Surrogate-model predictions

| Compound | Method | Work of separation [J/m²] |
|---|---|---|
| SrS(100) covered by AgIn₅Se₈(001) | surrogate r²SCAN+rVV10 | 0.55 |
| Cu₂GeTe₃(101) covered by cubic La(111) | surrogate r²SCAN+rVV10 | 1.97 |
| VFeSb(110) covered by LaSeF(101̄4) | surrogate r²SCAN+rVV10 | 1.74 |
| Ru₂B₃(101̄1) covered by FeCo(110) | surrogate r²SCAN+rVV10 | 4.67 |